compound & symmetry & functional & ρ(300 K) [micro-ohm cm] \\
\hline
Rh2AuSi4 & R-3m, #166 & ML-r2SCAN & 18.1 \\
ordered Sr1.5Ca1.5O & P-1, #2 & ML-r2SCAN & 22.9 \\
Hf5AlRh & I-4 & ML-r2SCAN & 170 \\
AlSn3 & I4/mmm, #139 & ML-r2SCAN & 11.3 \\
Zr4NiP & P4/nbm, #125 & ML-r2SCAN & 89 \\
ScPtIn & Cmcm, #63 & ML-PBEsol & 29.8 \\
Tb2Cu2Ni2Ge3Rh5 & P2/m, #10 & ML-r2SCAN & 26.4 \\
Y3Zr2Ta6B24O & P-3, #147 & ML-r2SCAN & 16.6 \\
TaFe & Fd-3m, #227 & ML-r2SCAN & 28.4 \\
YMg2Al & Fm-3m, #225 & ML-r2SCAN & 15.3 \\
Na3Ca2Al4Bi6 & C2/m, #12 & ML-PBEsol & 73 \\
FeCo4Pt3 & I4/mmm, #139 & ML-r2SCAN & 6.0 \\
Ce2Al7 & Imma, #74 & ML-r2SCAN & 45.0 \\
TaMoN & P4/nmm, #129 & ML-PBEsol + SOC & 11.8 \\
Ta7Zn2Ni6B6 & P1, #1 & ML-r2SCAN & 71 \\
LaCoGe3 & I4mm & ML-r2SCAN & 26.1 \\
CaHo2PtAu8 & Pm, #6 & ML-r2SCAN & 17.4 \\
CaMgNi2H6 & Fm-3m & ML-PBEsol & 4.31 \\
RhAgB & Fdd2, #43 & ML-r2SCAN & 23.2 \\
Cu3AgAl4 & P4/mmm, #123 & ML-r2SCAN & 8.1 \\
LiTiB & P4/mbm, #127 & ML-r2SCAN & 34.2 \\
Sc3CrC4 & C2/m, #12 & ML-r2SCAN & 68 \\
LaCo2In & P4/mmm, #123 & ML-r2SCAN & 45.0 \\
IrGa5 & P-62m, #189 & ML-PBEsol & 29.1 \\
CaTi2Rh3 & Fdd2, #43 & ML-r2SCAN & 57 \\
SrRhTi2Al4 & P31m, #157 & ML-r2SCAN & 63 \\
HfZrNbAl & Amm2, #38 & ML-r2SCAN & 66 \\
LuPtTa & P2/m, #10 & ML-r2SCAN & 35.1 \\
Ni2MnGe & Fm-3m, #225 & ML-PBEsol & 20.6 \\
TiNi2Si3 & I4/mmm, #139 & ML-PBEsol & 32.8 \\
Si4P3 & R-3m & ML-PBEsol + SOC & 18.7 \\
Li4SrO & Pmmm, #47 & ML-PBEsol & 11.5 \\